# ML estimates

interface between TiCr2 and β-Ga2O3 (001) | ML-r2SCAN with HSE06 band edges (remark: this method failed a lab check) | electron barrier 0.07 eV
SnAl9 (P2/m, No. 10), (111) surface plane | ML-r2SCAN meta-GGA | work function 4.06 eV
β-Al1.25Ga0.75O3/β-Al0.75In0.25GaO3 heterostructure (substrate: β-Al1.5In0.25Ga0.25O3(−201)) | an ML model of a dielectric-dependent hybrid + spin-orbit coupling (remark: this method failed a lab check) | hole barrier from the first layer into the second -0.40 eV
KHoTe2 (R-3m) | ML-HSE06 hybrid DFT | electronic permittivity 5.80